Values estimated by a neural network for materials that may not exist (not calculations).

Task: estimate the ML-HSE06+D3 result for Bi4As2Se3 in P-3m1.
Answer: predicted band gap 0.40 eV